Machine-learning estimates, not calculations

| Compound | Symmetry | System | Functional | Remark | Result |
|---|---|---|---|---|---|
| GeO2 | P42/mnm | I on O moving with a neighbouring V_O carrying total charge +1, rutile | ML-predicted r2SCAN | - | activation energy for migration 4.37 eV |
| cubic Y2O3 | Ia-3 | nearest-neighbor pair of Be substituting for Y and an Al atom occupying an Y site | surrogate HSE06 | shallow levels aren't counted | location of ε(0/-1) above the valence band edge 1.48 eV |
| zinc-blende GaAs | - | S_As + V_As complex in the 0 charge state | surrogate r2SCAN | - | rate-limiting migration barrier 2.55 eV |
| hafnon (HfSiO4) | - | complex of a C atom occupying a Si site and Y replacing a Si atom | ML-predicted HSE06 | - | binding energy of the neutral pair 1.26 eV |
| quartz (SiO2) | P3221 | one Cr atom in an interstitial position with an extra Li atom between lattice sites as its nearest neighbour | ML-HSE06 | shallow levels aren't counted | charge transition level (+2/+1) below the conduction band minimum 4.39 eV |
| wurtzite GaN | P63mc | Cd on Ga's site next to Zn on Ga's site | estimated HSE06 | shallow levels aren't counted | E(0/-1) − E_VBM 0.43 eV |
| periclase (MgO) | - | nearest-neighbor pair of an extra, interstitial Cu atom and an As atom occupying a Mg site | surrogate HSE06 | shallow levels aren't counted | transition level for +3/+2 relative to the VBM 1.97 eV |
| rutile SnO2 | - | Ba on Sn's site next to Sb on Sn's site | ML-predicted HSE06 | - | pair binding energy (Ba_Sn(0) + Sb_Sn(+1) → Ba_Sn–Sb_Sn(+1)) 0.4 eV |
| 4H-SiC | - | nearest-neighbour configuration of one B atom in place of a host Si atom and F occupying one C site | ML-predicted HSE06 | shallow levels aren't counted | +2/+1 charge-state transition energy above the VBM 1.81 eV |
| zinc-blende GaP | F-43m | Ge on Ga's site next to Re on Ga's site | ML-HSE06 | - | fixed-charge binding energy for Ge_Ga(+1) + Re_Ga(0) → Ge_Ga–Re_Ga(+1) 0.08 eV |
| monoclinic HfO2 | P21/c | La on Hf's site next to Te on O's site | surrogate HSE06 | - | binding energy evaluated at the conduction band's bottom 0.45 eV |
| wurtzite AlN | P63mc | nearest-neighbor pair of silicon in place of one aluminum atom and a silver atom occupying an aluminum site | ML-HSE06 | - | binding energy (positive if they attract) (Ag_Al(-1) + Si_Al(+1) → Ag_Al–Si_Al(0)) 0.78 eV |